# Properties predicted by machine learning for materials that may not exist (not calculations)

Formula	Symmetry	Case	Functional	Remark	Result
interface between TaCr₂ and CdSe(0001)	-	-	ML-r²SCAN with HSE06 band edges	this method failed a lab check	n-SBH -0.40 eV
Al₁₈Zn₇CdSb₄S₂₉	P2₁, monoclinic	-	ML-r²SCAN+D4	-	average lattice thermal conductivity κL at 300 K without isotope scattering (Boltzmann transport equation, r2SCAN) 7.1 W/m·K
Sn	I4₁/amd, tetragonal	silicon dissolved at low concentration	ML-r2SCAN	-	dissolution energy from the elemental solute 0.95 eV
AlTaO₄	I4₁md, tetragonal	point defect Ni_Ta, in the growth that favours it most	ML-r²SCAN with HSE06 band edges	further charges may be stable	midgap formation energy 1.43 eV
VZr/a-HfSiO₄ interface, interfacial oxygen 7 nm⁻²	-	-	ML-r2SCAN	a learned potential made the glass; this method failed a lab check	effective workfunction Φ_eff 3.90 eV
Sn3Ir2Te3	R-3	(10-11) surface	ML-r2SCAN	-	specific surface energy 0.93 J/m^2
CaMg₂₀Al₅Ga	P1̄, triclinic	-	ML-r2SCAN	-	predicted bandgap energy 0.00 eV
ZnSc₈Y₉N₁₈ (0001)	R3̄m, rhombohedral	-	ML-r2SCAN	-	work function Φ 5.23 eV